Surrogate-model predictions for possibly hypothetical materials (not simulated directly)

[ML-r2SCAN meta-GGA] orthorhombic EuAl2S4 (Cccm, No. 66): zero point energy = 46.3 meV/atom
[ML-r²SCAN+rVV10] Mg5OSe4 (Immm): zero point energy = 37.8 meV/atom
[ML-r2SCAN meta-GGA] triclinic Gd2TiSe5 (P-1, No. 2): zero point energy = 25.5 meV/atom
[ML-r²SCAN+rVV10] trigonal AgC2N3 (P3121, No. 152): zero point energy = 109 meV/atom
[ML-r²SCAN+rVV10] orthorhombic La2Te3 (Fddd, No. 70): zero point energy = 17.6 meV/atom
[ML-r²SCAN+U] triclinic Na3IrO3 (P-1, No. 2): zero point energy = 53.8 meV/atom
[ML-r²SCAN+rVV10] orthorhombic Sc3YTe2 (Immm, No. 71): zero point energy = 26.9 meV/atom
[ML-r2SCAN meta-GGA] monoclinic Ga2HfO5 (P21/c, No. 14): zero point energy = 70.0 meV/atom
[ML-r²SCAN+rVV10] rhombohedral RbSbO3 (R-3, No. 148): zero point energy = 62.1 meV/atom
[ML-r²SCAN+rVV10] cubic BaLa2O4 (Fd-3m, No. 227): zero point energy = 43.2 meV/atom
[ML-r2SCAN meta-GGA] CaZnOSe (Cmc21): zero point energy = 41.5 meV/atom
[ML-r2SCAN meta-GGA] Al2ZnAgRh2Se8 (Cm): zero point energy = 31.8 meV/atom